{"compound": "MgAgF4", "space_group": "Pmma", "method": "ML-r²SCAN", "r2SCAN-calculated ε_inf": 2.91}
{"compound": "Ba2V2ZnCoP2O14", "space_group": "P-1", "method": "ML-HSE", "electronic contribution to the dielectric constant": 3.40}
{"compound": "C10H12N2O4Zn", "space_group": "P2/c", "method": "ML-r²SCAN", "r2SCAN-calculated ε_inf": 2.79}
{"compound": "Li2CuAsS4", "space_group": "I-4", "method": "ML-r2SCAN and r2SCAN+rVV10", "electronic contribution to the dielectric constant": 6.04}
{"compound": "Rb2TeSe3", "space_group": "P213", "method": "ML-r2SCAN and r2SCAN+rVV10", "electronic contribution to the dielectric constant": 4.35}
{"compound": "LiTlS2", "space_group": "P-4m2", "method": "ML-r²SCAN", "r2SCAN-calculated ε_inf": 5.95}
{"compound": "RbNdTe4", "space_group": "P4/nbm", "method": "ML-r²SCAN", "r2SCAN-calculated ε_inf": 8.4}
{"compound": "In2PbO4", "space_group": "Pnma", "method": "ML-r²SCAN", "r2SCAN-calculated ε_inf": 5.63}
{"compound": "CeZr7O16", "space_group": "P4212", "method": "ML-HSE", "electronic contribution to the dielectric constant": 4.78}
{"compound": "Ca6GeS3O", "space_group": "P31m", "method": "ML-HSE", "electronic contribution to the dielectric constant": 6.61}
{"compound": "NiU3(PO4)6", "space_group": "P1", "method": "ML-HSE", "electronic contribution to the dielectric constant": 2.91}
{"compound": "Zn2CdTeSe2", "space_group": "Cmc21", "method": "ML-r²SCAN", "r2SCAN-calculated ε_inf": 6.84}